Machine-learning estimates, not calculations

We ran surrogate r2SCAN on migration of interstitial Ru in In2O3 (Ia-3) (bixbyite, charge +3) and found that its migration barrier is 1.73 eV.

When As in interstitial configuration in the +1 charge state in SiC (4H) is calculated with ML-r2SCAN, the migration barrier is 2.44 eV.

We ran ML-predicted HSE06 on Ba in interstitial configuration [+2] in α-Al2O3 and found that its diffusion barrier is 3.39 eV.

When Ba migration by the interstitial mechanism in Cu2O (Pn-3m) (cuprite, charge +2) is calculated with ML-predicted r2SCAN, the migration barrier is 0.51 eV.

We ran ML-predicted r2SCAN on the -2 state of C on Ga moving with a neighbouring V_Ga in Ga2O3 (β-phase) and found that its activation energy for migration is 2.74 eV.

When vacancy-assisted W on Zn sites (with V_Zn), q = -2 in ZnSe (F-43m) (zinc-blende) is calculated with ML-estimated r2SCAN, the long-range migration barrier is 1.76 eV.

We ran ML-predicted r2SCAN on Si_Zr with a neighbouring V_Zr in charge state -4 in tetragonal ZrO2 and found that its kinetic barrier to long-range diffusion is 3.2 eV.

When interstitially diffusing Ga in charge state -1 in zircon, ZrSiO4 is calculated with ML-predicted r2SCAN, the long-range migration barrier is 0.55 eV.

We ran surrogate HSE06 on Mo_C–V_C pair, q = +1 in C (diamond-cubic) and found that its migration enthalpy is 9.09 eV.

We ran ML-HSE06 on C_O bound to a nearest-neighbour O vacancy, q = -2 in La2O3 (hexagonal) and found that its rate-limiting migration barrier is 2.27 eV.

We ran estimated HSE06 on O-site I with an adjacent O vacancy [+1] in SiO2 (P3221) (α-quartz) and found that its activation energy for migration is 5.03 eV.

When vanadium migration by the interstitial mechanism in Sc2O3 (Ia-3) (bixbyite, charge +3) is calculated with surrogate r²SCAN, the migration barrier is 1.9 eV.

We ran estimated r2SCAN on In_N bound to a nearest-neighbour N vacancy in TaN (WC-type) and found that its diffusion barrier is 4.97 eV.

We ran ML-predicted r²SCAN on diffusion of interstitial vanadium in diamond-cubic silicon (q = +1) and found that its migration barrier is 1.19 eV.

When Ti interstitial with charge +2 in SnO (tetragonal) is calculated with ML-estimated r2SCAN, the migration enthalpy is 1.02 eV.

We ran estimated HSE06 on B atom at an interstitial site, q = +1 in polar orthorhombic HfO2 and found that its rate-limiting migration barrier is 1.12 eV.

When the -1 state of Cl_O bound to a nearest-neighbour O vacancy in HfSiO4 (I41/amd) (zircon-type) is calculated with ML-predicted HSE06, the migration barrier is 4.49 eV.

We ran surrogate r2SCAN on interstitially diffusing Pt in charge state +1 in AlN (P63mc) (wurtzite) and found that its diffusion barrier is 1.1 eV.

We ran surrogate HSE06 on mobile interstitial Br in the -1 charge state in AlAs (F-43m) (zinc-blende) and found that its activation energy for migration is 1.14 eV.

We ran surrogate HSE06 on vacancy-assisted W on Cd sites (with V_Cd) in the -3 charge state in CdTe (F-43m) (zinc-blende) and found that its hopping barrier for long-range diffusion is 1.63 eV.

We ran surrogate r2SCAN on interstitially diffusing Co in charge state 0 in fluorite CaF2 and found that its migration barrier is 1.3 eV.

When vacancy-mediated Te_O (V_O partner), q = 0 in BeO (wurtzite) is calculated with ML-estimated HSE06, the energy barrier for diffusion (excluding formation) is 5.67 eV.

When interstitial fluorine diffusion in GaSb (F-43m) (zinc-blende, charge -1) is calculated with ML-estimated HSE06, the long-range migration barrier is 0.94 eV.

We ran ML-estimated HSE06 on La(i) [+3] in ZnS (zinc-blende) and found that its diffusion barrier is 1.41 eV.